- Be2Te3Zn in P31, trigonal: ML-HSE06 with spin-orbit coupling estimated bandgap energy 2.5 eV
- Si/Ge0.09375Si0.90625 (substrate: Si0.25Ge0.75(001)): ML-HSE06+SOC (remark: this method failed a lab check) valence-band offset (Si minus Si0.90625Ge0.09375) 0.0 eV
- KNaO5Si2 in P21/c, monoclinic: ML-DFT (r2SCAN) (remark: without LO-TO splitting) highest optical phonon frequency at Γ 1144 cm⁻¹
- a-Al2O3–La2O3 (93 mol% Al2O3, 7 mol% La2O3): ML-DFT (r2SCAN) (remark: a learned potential made the glass) static relative permittivity ε_r 10
- ordered KMg0.5Zn0.5Sb in Ibam, orthorhombic: ML-hybrid DFT (HSE06) estimated bandgap energy 1.2 eV
- Hf3O in Cmmm, orthorhombic, (130) facet: ML-DFT (r2SCAN) electron work function 3.8 eV
- HfO7P2 in P212121, orthorhombic, interstitial Cl atom (Cl(i)): an ML model of the study of a defect (r2SCAN, against HSE06's band edges) (remark: further charges may be stable) formation energy of the defect with the Fermi level at mid-gap, under growth conditions that favour it 2.1 eV
- F6GeZr in R-3, rhombohedral: ML-r2SCAN+U (remark: without LO-TO splitting) highest optical phonon frequency at Γ 592 cm⁻¹
- GaSb/Al0.875Ga0.125As0.9375Sb0.0625 (substrate: GaAs(001)): ML-HSE06+SOC (remark: this method failed a lab check) conduction-band offset (Al0.875Ga0.125As0.9375Sb0.0625 minus GaSb) 0.0 eV
- a-SiO2–Sc2O3 (89.5 mol% SiO2, 10.5 mol% Sc2O3): ML-DFT (r2SCAN) (remark: a learned potential made the glass) formation energy -3.0 eV/atom
- CuO4Rb2V in Pnma, orthorhombic: ML-DFT (r2SCAN) modulus of rigidity 13 GPa
- As5O12Sr3 in I41/acd, tetragonal: ML-hybrid DFT (HSE06) estimated bandgap energy 1.4 eV
- SrTiO3/Ba0.5Ca0.5Sn0.25Ge0.75O3 (substrate: SrSn0.5Ti0.5O3(001)): an ML model of a dielectric-dependent hybrid+SOC (remark: this method failed a lab check) conduction-band offset (Ba0.5Ca0.5Sn0.25Ge0.75O3 minus SrTiO3) -1.3 eV
- ordered Sr0.5Ca0.5Ga2O4 in P21, monoclinic: ML-DFT (r2SCAN) bulk modulus 85 GPa
- C3Na3O9Sc in Ama2, orthorhombic: ML-r2SCAN and HSE06 static relative permittivity 7
- CaGa2Sr2 in R-3m, rhombohedral: ML-DFT (r2SCAN) Drude plasma frequency 2.5 eV
- B5HfV5 in C2/m, monoclinic, (010) facet: ML-RPBE ΔE_N (RPBE) -2.6 eV
- a-Ta2O5–HfO2–PbO (25.8 mol% Ta2O5, 44 mol% HfO2, 30.2 mol% PbO): ML-DFT (r2SCAN) (remark: a learned potential made the glass) static relative permittivity ε_r 20
- Al2BBa2CuHg2Se9 in P1, triclinic, neutral Se monovacancy (V(Se)), Se-rich: ML-r2SCANh formation enthalpy 1.6 eV
- Mo4N5Y in Pm, monoclinic: ML-r2SCAN, from the Fermi surface average plasma frequency ω_p 2.5 eV
- KHCO2 in Cmcm, orthorhombic, B-on-H substitution (B(H)): ML-DFT (r2SCAN) (remark: further charges may be stable) transition level ε(0/−) measured from the VBM 4.6 eV
- La2Ni2O5 in C2: ML-r2SCAN+U modulus of rigidity 51 GPa
- bcc Ca, dilute Pt solute: ML-DFT (r2SCAN) dissolution energy from the elemental solute -1.4 eV
- As6Fe2MoNi3 in P21/m, monoclinic: ML-DFT (r2SCAN) modulus of rigidity 72 GPa